Estimates, from a fitted model

Cu0.3Ag0.7Zn2InS4; ML-estimated linear thermal expansion coefficient; 2.0 ×10⁻⁶ K⁻¹
gallium iron oxide (Ga0.49Fe1.51O3) [Pna21, #33]; ML-estimated linear thermal expansion coefficient; 11 ×10⁻⁶ K⁻¹